Estimates, from a fitted model

# ML-estimated direct gap [eV]; ML-estimated Young's modulus [GPa]; ML-estimated thermal conductivity [W/(cm K)]
PrN0.75As0.25 = 0.62 150 0.0268
AlN2SeS2F5 = 4.59 23 0.0162
TiNF (titanium nitride fluoride) = 2.66 200 0.073
Ta0.51Hf0.5N0.49O1.5 = 2.78 280 0.0341
KHoGe3S5 = 2.17 47 0.0106
LaCu3S3 = 1.83 80 0.0093
BaBeH4 = 4.42 54 0.0407
CuZn2AlTe4 = 2.09 62 0.0414
Ca6Mn2Sb7 = 0.73 60 0.0182
SrCsPS4 = 3.88 28 0.0090
monoclinic Ta0.55Hf0.5N0.45O1.5 (P2_1/c, No. 14) = 2.46 300 0.0407
Co(SiSb)3 = 0.78 130 0.0470
FeAg2GeO4 = 1.61 58 0.0144
Al1.02In1.96Ga1.02Sb0.24P3.76 = 2.11 100 0.069
GeS0.9Se0.1 = 1.57 52 0.0146
Al2Tl2Te3Se = 1.24 36 0.00497